Values estimated by a neural network for materials that may not exist.

| Compound | Symmetry | Method | Hole-band spin splitting [meV] |
|---|---|---|---|
| monoclinic Tl2Sn2S3 | C2/c | ML-r2SCAN + spin-orbit coupling | 0.00 |
| monoclinic LaMg10Ge3O14F7 | P2_1/m | ML-r2SCAN + spin-orbit coupling | 0.00 |
| rhombohedral BeAlAsTe | R3m | ML-r2SCAN + spin-orbit coupling | 0.03 |
| tetragonal HgMgO2 | P-4m2 | ML-r2SCAN + spin-orbit coupling | 15.89 |
| rhombohedral NaLuTe2 | R-3m | ML-r2SCAN + spin-orbit coupling | 0.00 |
| O2Cl2 | Aea2 | ML-r2SCAN + spin-orbit coupling | 0.11 |
| rhombohedral TlCe(SO4)2 | R-3m | ML-r2SCAN + spin-orbit coupling | 0.01 |
| triclinic C16H16O14Ru | P-1 | ML-r2SCAN + spin-orbit coupling | 0.00 |
| trigonal LiBaScCl6 | P-31c | ML-r2SCAN + spin-orbit coupling | 0.00 |
| orthorhombic CaSrMgTe3 | Pnma | ML-r2SCAN + spin-orbit coupling | 0.00 |
| triclinic NbPtO5 | P1 | ML-r2SCAN + spin-orbit coupling | 45.03 |
| CaPCl2O2F7 | I4mm | ML-r2SCAN + spin-orbit coupling | 0.01 |
| K4BrF3 | Cmmm | ML-r2SCAN + spin-orbit coupling | 0.00 |
| Sb4Te10 | P-4c2 | ML-r2SCAN + spin-orbit coupling | 40.43 |
| orthorhombic Bi4O5Cl2 | Pnma | ML-r2SCAN + spin-orbit coupling | 0.00 |
| triclinic Sn13H14O3 | P-1 | ML-r2SCAN + spin-orbit coupling | 0.00 |
| hexagonal chromyl fluoride | P-6m2 | ML-r2SCAN + spin-orbit coupling | 0.00 |
| triclinic C11H11N3O7 | P-1 | ML-r2SCAN + spin-orbit coupling | 0.00 |
| orthorhombic Cs5F3O | Cmcm | ML-r2SCAN + spin-orbit coupling | 0.00 |
| hexagonal Cs3OI | P6_3/mmc | ML-r2SCAN + spin-orbit coupling | 0.00 |
| C12H14IN6O2S | P-1 | ML-r2SCAN + spin-orbit coupling | 0.00 |
| monoclinic C12H13ITa2O4 | P2_1 | ML-r2SCAN + spin-orbit coupling | 9.72 |
| FrK2InS3 | Pmmn | ML-r2SCAN + spin-orbit coupling | 0.00 |
| C12H20Se2O | Pbcm | ML-r2SCAN + spin-orbit coupling | 0.00 |